Machine-learning estimates, not calculations

| Formula | Symmetry | Case | Method | Remark | Result |
|---|---|---|---|---|---|
| rutile SnO2 | - | N interstitial defect neighboring Y substituting for Sn | estimated HSE | shallow levels aren't counted | charge-state transition level (1+/2+) referenced to the VBM 0.84 eV |
| ordered Hf0.5Zr0.5O2 | Pc | Na interstitial defect neighboring Li substituting for Zr, ordered alloy structure | ML-estimated HSE | shallow levels aren't counted | charge-state transition level (2-/0) referenced to the VBM 1.43 eV |
| diamond cubic Si | Fd-3m | Te on Si's site next to interstitial Na | surrogate HSE | shallow levels aren't counted | charge-state transition level (1+/2+) referenced to the VBM 0.36 eV |
| ZB GaAs | - | Li interstitial defect neighboring Zr substituting for Ga | ML-estimated HSE | shallow levels aren't counted | charge-state transition level (0/2+) referenced to the VBM 1.21 eV |
| corundum (Al2O3) | - | Cr interstitial defect neighboring Ge substituting for Al | estimated HSE | shallow levels aren't counted | charge-state transition level (2-/1-) referenced to the VBM 7.41 eV |
| beta-Ga2O3 | C2/m | Hf on Ga's site next to W on Ga's site | surrogate HSE | shallow levels aren't counted | charge-state transition level (1+/2+) referenced to the VBM 3.16 eV |
| cubic CaF2 | - | Mo substituting for Ca neighboring Ba substituting for Ca | estimated HSE | shallow levels aren't counted | charge-state transition level (1-/0) referenced to the VBM 8.16 eV |
| wurtzite AlN | - | Sn substituting for Al neighboring Ag substituting for Al | ML-HSE | shallow levels aren't counted | charge-state transition level (0/1+) referenced to the VBM 0.73 eV |
| bixbyite Y2O3 | - | N interstitial defect neighboring Si substituting for Y | ML-HSE | shallow levels aren't counted | charge-state transition level (1+/2+) referenced to the VBM 2.35 eV |
| monoclinic HfO2 | P2_1/c | Zr substituting for Hf neighboring Se substituting for O | ML-predicted HSE | shallow levels aren't counted | charge-state transition level (1-/0) referenced to the VBM 5.34 eV |
| alpha-quartz SiO2 | P3221 | B on Si's site next to Si on O's site | ML-predicted HSE | shallow levels aren't counted | charge-state transition level (1-/0) referenced to the VBM 4.56 eV |
| tetragonal GeO2 | - | Ge-site vacancy neighboring Mn substituting for Ge | surrogate HSE | shallow levels aren't counted | charge-state transition level (1-/0) referenced to the VBM 1.39 eV |